Values estimated by a neural network for real and hypothetical materials (not simulated directly):

## GaN/a-Ba₀.₆Si₀.₄O₁.₀₂N₀.₂₅ interface
ML-r²SCAN with hybrid band edges results
remark: a learned potential made the glass; this method failed a lab check
electron barrier: 1.48 eV

## K₂SnTe₃ [No. 12]
ML-HSE06 results
estimated band gap: 1.32 eV

## NbZrBiO₆ [No. 102], neutral O vacancy defect (VO), at the O-rich extreme
ML-r²SCAN+U results
formation energy: 4.66 eV

## Sr8ZnN6 [P63/mcm]
ML-HSE06 results
electronic permittivity: 5.32

## a-SiO₂/(Ge,Sr)Ox/a-HfO₂ (Ge:Sr = 75:25 in the interlayer)
ML-r2SCAN results
remark: a learned potential made the glass; this method failed a lab check; the HfO2 is largely crystalline
threshold shift: -0.407 V

## AlNbO₄ [No. 216]
ML-r²SCAN+rVV10 results
estimated band gap: 5.19 eV

## amorphous SiCN (atomic ratio Si:C:N = 40:16:44, mass density 2.818 g cm⁻³)
ML-r2SCAN results
remark: a learned potential made the glass
static dielectric constant: 9.1

## NaZnP [No. 129], interstitial H (Hᵢ), at the chemical potential limit most favorable to the defect
ML-r²SCAN with HSE06 band edges results
remark: further charges may be stable
formation energy with Fermi level in mid gap: 1.95 eV

## amorphous In–Te–Se–S (27 at.% In, 24 at.% Te, 24 at.% Se and 25 at.% S)
ML-r²SCAN+rVV10 results
remark: a learned potential made the glass
formation energy: -0.34 eV/atom

## amorphous Ge–Sb–Te–Se (22 at.% Ge, 40 at.% Sb, 29 at.% Te and 9 at.% Se)
ML-r²SCAN+rVV10 results
remark: a learned potential made the glass
density: 5.71 g/cm³

## PuSeF [P21/m]
ML-r2SCAN results
estimated band gap: 0.39 eV

## Ir8WSe19 [C2/m]
ML-r²SCAN+rVV10 results
estimated band gap: 0.00 eV

## Ba2La3YTi2O12 [P-1]
ML-HSE06 results
estimated band gap: 4.51 eV

## Cs₂CoSiO₄ [No. 36]
ML-r²SCAN+U and HSE06 results
static dielectric constant: 7.8

## Hf₅Ti₆N₆O₄ [No. 71]
ML-r2SCAN results
remark: without LO-TO splitting
highest zone-center phonon frequency: 640 cm-1

## Os(0001) on GeO2(100) (rutile structure)
ML-r²SCAN+rVV10 with HSE06 band edges results
electron barrier: 0.76 eV

## Ti₃Tl [No. 190]
ML-r2SCAN results
plasma frequency: 1.79 eV

## CaYNiF7 [Pmn21]
ML-r²SCAN+U+rVV10 results
shear modulus: 35.6 GPa

## Ba₃Al₂Se₆ [No. 15], (201) facet
ML-r²SCAN+rVV10 results
surface energy: 0.52 J/m2

## In0.5Ga0.5As/GaP0.875Sb0.125 on GaAs(001)
ML-HSE06+SOC results
remark: this method failed a lab check
hole barrier from the first layer into the second: 0.24 eV

## Cr₇Zn₂Ga₃ [No. 69]
ML-PBEsol results
phonon-limited resistivity at 300 K: 72 μΩ cm

## amorphous Sn–Ge–Se (20 at.% Sn, 46 at.% Ge and 34 at.% Se)
ML-r²SCAN+rVV10 results
remark: a learned potential made the glass
formation energy: -0.08 eV/atom

## two-layer Fe(OH)₂
ML-r²SCAN+rVV10 results
remark: this method failed a lab check
work of separation: 0.590 J/m²

## C₄₉-TiSi₂/β-Ga₂O₃ (001) interface
ML-r²SCAN with HSE06 band edges results
remark: this method failed a lab check
electron barrier: 0.02 eV